Estimated by a model fitted to DFT

Q: What does surrogate HSE06 give for a substitutional Mn impurity at the Si site complexed with a substitutional Hf impurity at the Si site in β-Si₃N₄ (remark: shallow levels aren't counted)?
A: The (0/−1) thermodynamic transition level above the valence band edge is 2.03 eV.

Task: estimate the ML-HSE06 result for the vanadium interstitial complexed with a substitutional C dopant in diamond cubic Si (remark: shallow levels aren't counted).
Answer: (+1/0) thermodynamic transition level above the valence band edge 0.79 eV

Task: estimate the surrogate HSE06 result for the Li interstitial complexed with a substitutional Ge dopant in diamond (C) (remark: shallow levels aren't counted).
Answer: (+1/0) thermodynamic transition level above the valence band edge 4.19 eV

Q: What does surrogate HSE06 give for the Co interstitial complexed with a substitutional Sr impurity at the Hf site in monoclinic HfO₂ (P2₁/c, no. 14) (remark: shallow levels aren't counted)?
A: The (+3/+1) thermodynamic transition level above the valence band edge is 0.46 eV.

Q: What does surrogate HSE06 give for the Li interstitial complexed with a substitutional Zn impurity at the Al site in wurtzite AlN (remark: shallow levels aren't counted)?
A: The (+1/0) thermodynamic transition level above the valence band edge is 0.29 eV.

Q: What does ML-predicted HSE06 give for a substitutional Sn impurity at the Ga site complexed with a substitutional P impurity at the O site in monoclinic Ga₂O₃ (remark: shallow levels aren't counted)?
A: The (+6/+4) thermodynamic transition level above the valence band edge is 1.19 eV.

Q: What does estimated HSE06 give for the F interstitial complexed with a substitutional W impurity at the Zr site in monoclinic ZrO₂ (remark: shallow levels aren't counted)?
A: The (−1/−2) thermodynamic transition level above the valence band edge is 4.93 eV.

Q: What does ML-predicted HSE06 give for B on Hf's site next to Mg on Hf's site in HfZrO4 (Pc) (an ordered alloy) (remark: shallow levels aren't counted)?
A: The (−3/−5) thermodynamic transition level above the valence band edge is 5.5 eV.

Task: estimate the surrogate HSE06 result for La on Ga's site next to a vacancy of Ga in zinc-blende GaAs (F-43m) (remark: shallow levels aren't counted).
Answer: (−1/−2) thermodynamic transition level above the valence band edge 0.61 eV

Task: estimate the surrogate HSE06 result for La on Al's site next to interstitial Fe in alpha-Al2O3 (R-3c) (remark: shallow levels aren't counted).
Answer: (+3/+2) thermodynamic transition level above the valence band edge 1.6 eV

Q: What does estimated HSE06 give for Y on Ti's site next to interstitial Be in anatase TiO2 (I41/amd) (remark: shallow levels aren't counted)?
A: The (+2/+1) thermodynamic transition level above the valence band edge is 0.78 eV.

Task: estimate the ML-HSE06 result for the Fe interstitial complexed with a substitutional F impurity at the P site in zinc-blende GaP (F4̄3m, no. 216) (remark: shallow levels aren't counted).
Answer: (+2/+1) thermodynamic transition level above the valence band edge 0.8 eV

Task: estimate the ML-HSE06 result for a substitutional Sr impurity at the Mg site complexed with a substitutional Ga impurity at the Mg site in B1 MgO (remark: shallow levels aren't counted).
Answer: (+1/−1) thermodynamic transition level above the valence band edge 5.63 eV

Q: What does estimated HSE06 give for a substitutional Re impurity at the B site complexed with a substitutional Al impurity at the B site in cubic BAs (F4̄3m, no. 216) (remark: shallow levels aren't counted)?
A: The (+1/0) thermodynamic transition level above the valence band edge is 1.17 eV.

Task: estimate the ML-HSE06 result for a substitutional Zn impurity at the W site complexed with a substitutional Sn impurity at the W site in 2H-WS₂ (remark: shallow levels aren't counted).
Answer: (−2/−3) thermodynamic transition level above the valence band edge 1.19 eV

Task: estimate the surrogate HSE06 result for Cd on Ga's site next to interstitial Cu in wurtzite GaN (P63mc) (remark: shallow levels aren't counted).
Answer: (+1/0) thermodynamic transition level above the valence band edge 1.15 eV

Task: estimate the ML-HSE06 result for a substitutional Mn impurity at the La site complexed with a substitutional Li impurity at the Al site in rhombohedral LaAlO₃ (R3̄c, no. 167) (remark: shallow levels aren't counted).
Answer: (+1/0) thermodynamic transition level above the valence band edge 0.79 eV

Q: What does ML-HSE06 give for a C vacancy complexed with a substitutional Sr impurity at the C site in 4H-SiC (remark: shallow levels aren't counted)?
A: The (−1/−2) thermodynamic transition level above the valence band edge is 2.65 eV.

Q: What does surrogate HSE06 give for F on O's site next to S on O's site in wurtzite BeO (P63mc) (remark: shallow levels aren't counted)?
A: The (−1/−3) thermodynamic transition level above the valence band edge is 8.84 eV.

Q: What does estimated HSE06 give for a substitutional F impurity at the O site complexed with a substitutional Cl impurity at the O site in cubic Y₂O₃ (remark: shallow levels aren't counted)?
A: The (−1/−2) thermodynamic transition level above the valence band edge is 5.51 eV.

Task: estimate the ML-predicted HSE06 result for the Fe interstitial complexed with the Fe interstitial in zinc-blende InP (remark: shallow levels aren't counted).
Answer: (+1/0) thermodynamic transition level above the valence band edge 1 eV

Task: estimate the ML-predicted HSE06 result for a substitutional Ta impurity at the La site complexed with a substitutional Mg impurity at the La site in A-La₂O₃ (remark: shallow levels aren't counted).
Answer: (+2/+1) thermodynamic transition level above the valence band edge 0.58 eV

Q: What does surrogate HSE06 give for the H interstitial complexed with a substitutional Nb impurity at the Si site in α-quartz SiO₂ (remark: shallow levels aren't counted)?
A: The (0/−1) thermodynamic transition level above the valence band edge is 5.96 eV.

Task: estimate the ML-predicted HSE06 result for a substitutional Sn impurity at the Ca site complexed with a substitutional B impurity at the Ca site in alpha-CaF₂ (remark: shallow levels aren't counted).
Answer: (+3/+1) thermodynamic transition level above the valence band edge 4.74 eV